Surrogate-model predictions

Within ML-HSE, Ba on Hf's site next to interstitial Cr in monoclinic HfO2 (space group P21/c) is found to have an association energy for (Ba_Hf-Crᵢ)⁺² formed from Ba_Hf⁻¹ + Crᵢ⁺³ (energy cost of separating the pair) of 2.09 eV.
The complex formed by an As substitutional and the Li interstitial (As_Si–Liᵢ) in Si was studied in ML-estimated HSE, where its association energy for Fermi energy at mid-gap (energy cost of separating the pair) equals -0.47 eV.
The complex formed by Ca substituting for Al and the O self-interstitial (Ca_Al–Oᵢ) in corundum (Al₂O₃) was studied in surrogate HSE, where its association energy for (Ca_Al-Oᵢ)⁺² formed from Ca_Al⁺¹ + Oᵢ⁺¹ (energy cost of separating the pair) equals 0.97 eV.
Within ML-HSE, the complex formed by S substituting for O and Y substituting for Zr (SO–YZr) in monoclinic ZrO₂ is found to have an association energy for (S_O-Y_Zr)⁺³ formed from S_O⁺⁴ + Y_Zr⁻¹ (energy cost of separating the pair) of 1.07 eV.
The complex formed by In substituting for C and P substituting for C (InC–PC) in 4H-SiC was studied in ML-HSE, where its association energy for neutral pair from neutral constituents (energy cost of separating the pair) equals 1.89 eV.
Within ML-predicted HSE, the complex formed by a missing Si atom and the Li interstitial (v_Si–Liᵢ) in β-Si₃N₄ (space group P6₃/m, no. 176) is found to have an association energy for Fermi energy at mid-gap (energy cost of separating the pair) of 4.47 eV.
The complex formed by As substituting for Si and the Cu interstitial (As_Si–Cuᵢ) in alpha-quartz SiO₂ was studied in ML-predicted HSE, where its association energy for (As_Si-Cuᵢ)⁺² formed from As_Si⁺¹ + Cuᵢ⁺¹ (energy cost of separating the pair) equals -1.22 eV.
Within ML-HSE, the complex formed by Cu substituting for Ga and a Ga-on-N antisite (CuGa–GaN) in Ga1 N1 is found to have an association energy for neutral pair from neutral constituents (energy cost of separating the pair) of 4.24 eV.